Approximate values: calculated results with some random noise added.

[approximate dielectric-dependent hybrid + SOC] The Ev(β-Al1.25Ga0.75O3) - Ev(β-AlGaO3) for β-Al1.25Ga0.75O3/β-AlGaO3 on β-Ga2O3(010) (remark: this method failed a lab check: barrier for holes) is -0.31 eV.
With the approximate HSE06 + SOC functional, the Ev(MgS) - Ev(Zn0.75Mg0.25Se) for the MgS/Zn0.75Mg0.25Se heterojunction, pseudomorphic on GaAs(110) works out to -1.52 eV.
Q: What is the approximate HSE06 + SOC Ev(Al0.9375Ga0.0625As) - Ev(MgSe) for the Al0.9375Ga0.0625As/MgSe heterojunction, pseudomorphic on GaAs0.6875Sb0.3125(110)? A: about 1.9 eV.
The approximate HSE06 + SOC prediction for the Ev(Al0.75Ga0.25P) - Ev(Al0.125Ga0.875P) of the Al0.75Ga0.25P/Al0.125Ga0.875P heterojunction, pseudomorphic on GaP(001) is -0.44 eV.
The approximate HSE06 + SOC Ev(AlP) - Ev(Al0.125Ga0.875As) for the AlP/Al0.125Ga0.875As heterojunction, pseudomorphic on AlP(001) is about -1.16 eV.
Turning to the Al0.375Ga0.625As/In0.3125Ga0.6875P heterojunction, pseudomorphic on GaAs(001), the approximate HSE06 + SOC Ev(Al0.375Ga0.625As) - Ev(In0.3125Ga0.6875P) amounts to 0.20 eV.
In approximate HSE06 + SOC, the Ev(In0.1875Al0.8125Sb) - Ev(In0.3125Ga0.6875Sb) associated with the In0.1875Al0.8125Sb/In0.3125Ga0.6875Sb heterojunction, pseudomorphic on In0.3125Ga0.6875Sb(001) is about -0.40 eV.
This section concerns the Ge0.96875Sn0.03125/Zn0.9375Mg0.0625Se heterojunction, pseudomorphic on GaAs(110), whose Ev(Ge0.96875Sn0.03125) - Ev(Zn0.9375Mg0.0625Se) in approximate HSE06 + SOC is 1.7 eV.
With exchange and correlation described by approximate HSE06 + SOC, the Ev(In0.375Ga0.625As) - Ev(In0.5Ga0.5As0.875P0.125) for the In0.375Ga0.625As/In0.5Ga0.5As0.875P0.125 heterojunction, pseudomorphic on AlAs0.875Sb0.125(110) is about 0.05 eV.
The approximate HSE06 + SOC functional places the Ev(Zn0.4375Cd0.5625S) - Ev(Zn0.75Mg0.25Se) for Zn0.4375Cd0.5625S/Zn0.75Mg0.25Se on MgS0.9375Te0.0625(001) at -0.13 eV.
For a system consisting of the GaAs0.625Sb0.375/AlAs0.5625P0.4375 heterojunction, pseudomorphic on GaAs(001), the approximate HSE06 + SOC Ev(GaAs0.625Sb0.375) - Ev(AlAs0.5625P0.4375) is 1.26 eV.
Approximate HSE06 + SOC predicts the Ev(Hg0.5Zn0.5S0.3125Te0.6875) - Ev(ZnTe) for the Hg0.5Zn0.5S0.3125Te0.6875/ZnTe heterojunction, pseudomorphic on ZnTe(001) to be about -0.14 eV.
The Ev(ZnSe0.9375Te0.0625) - Ev(Ge) obtained with approximate HSE06 + SOC for the ZnSe0.9375Te0.0625/Ge heterojunction, pseudomorphic on Ge(110) is -1.43 eV.
For the Al0.0625Ga0.9375As0.75P0.25/AlAs0.5625P0.4375 heterojunction, pseudomorphic on GaAs(001), the Ev(Al0.0625Ga0.9375As0.75P0.25) - Ev(AlAs0.5625P0.4375) at the approximate HSE06 + SOC level of theory is about 0.74 eV.
Applied to the Al0.8125Ga0.1875As0.75Sb0.25/In0.25Ga0.75As heterojunction, pseudomorphic on GaAs(001), approximate HSE06 + SOC gives the Ev(Al0.8125Ga0.1875As0.75Sb0.25) - Ev(In0.25Ga0.75As) as about -0.10 eV.
At the approximate HSE06 + SOC level, the Ev(In0.375Ga0.625As0.375P0.625) - Ev(GaAs) for the In0.375Ga0.625As0.375P0.625/GaAs heterojunction, pseudomorphic on GaAs(110) is about -0.1 eV.
In the approximate HSE06 + SOC description of the MgS0.625Se0.375/Hg0.5Mg0.5S heterojunction, pseudomorphic on InP(001), the Ev(MgS0.625Se0.375) - Ev(Hg0.5Mg0.5S) is -0.32 eV.
Entry for the Al0.1875Ga0.8125As/In0.375Ga0.625P heterojunction, pseudomorphic on GaAs(001): approximate HSE06 + SOC Ev(Al0.1875Ga0.8125As) - Ev(In0.375Ga0.625P) = about 0.46 eV.
